crystal	functional	interfacial energy [J/m2]
Si(110) contacted by TiB₂	ML-r2SCAN meta-GGA	1.91
AlGaN₂(0001) contacted by RuZn₃	ML-r2SCAN meta-GGA	1.31
diamond(111) contacted by RhPb	ML-r2SCAN meta-GGA	3.86
GaP(001) contacted by α-FeSi₂	ML-r2SCAN meta-GGA	1.65
AlGaN₂(101̄0) contacted by PtGe	ML-r2SCAN meta-GGA	1.68
diamond(110) contacted by WB₂	ML-r2SCAN meta-GGA	4.39
In₂AsP(001) contacted by Sc₅Si₃	ML-r2SCAN meta-GGA	-0.71
Si(001) contacted by Au₂Ga	ML-r2SCAN meta-GGA	0.47
diamond(001) contacted by Ca₅Ge₃	ML-r2SCAN meta-GGA	3.94
Ge(111) contacted by CaPb₃	ML-r2SCAN meta-GGA	0.17
BAs(110) contacted by Sc₂Sb	ML-r2SCAN meta-GGA	-0.29
CdZnTe₂(001) contacted by VSb₂	ML-r2SCAN meta-GGA	0.71
BP(001) contacted by V₃Rh	ML-r2SCAN meta-GGA	1.33
SiGe(001) contacted by ScB₂	ML-r2SCAN meta-GGA	1.34
TiCu2Al on InAlP2(110)	ML-r2SCAN meta-GGA	0.81
F-terminated diamond(110) contacted by MgPd	ML-r2SCAN meta-GGA	-4.14